Estimates, from a fitted model

Columns: ML-estimated volume per atom [Å³/atom]; ML-estimated Debye temperature [kelvins]; ML-estimated melting point [K]; ML-estimated Hill shear modulus [GPa]
BaMn₁.₉Co₀.₁C₂H₂O₉: 11.00, 370, 1000, 28
B4 Eu3 Ga4 O18 Sm1: 10.99, 480, 1700, 66
tetragonal Ba1 Li3 (P4̄2₁m): 31.6, 190, 540, 5.5
Al3 F13 Pd1: 11.43, 480, 900, 44
Gd1 Sn1: 27.8, 230, 1800, 36
RbMn (P-43n): 40.3, 120, 680, 4.8
Rb2Te2O7: 15.79, 330, 1200, 39
CuHCBrN: 15.87, 200, 530, 9
Ag3 As3 Cd7 Na1 P3: 22.0, 210, 1100, 24
In2H14C4S5N2: 12.83, 220, 470, 6.7
monoclinic Cl1 F1 H4 Li1 O3 P1 (P2₁/c): 12.05, 300, 410, 9
Ba1 C2 Li2 O6: 11.56, 370, 1000, 25
CdNd1.88La0.12O4: 15.41, 350, 1900, 48
As1 K1 O6 Si2: 14.39, 390, 1000, 26
Dy1 Fe1 O4: 11.49, 460, 1600, 71
TlCO2Cl4: 24.4, 120, 310, 4.5